Ta3Au in contact with gallium antimonide (110) by ML-r2SCAN with HSE06 band edges (remark: this method failed a lab check) -> electron barrier 0.3 eV
PdCu3 in contact with AlGaN2(000-1) by ML-r2SCAN with HSE06 band edges (remark: this method failed a lab check) -> electron barrier 2.9 eV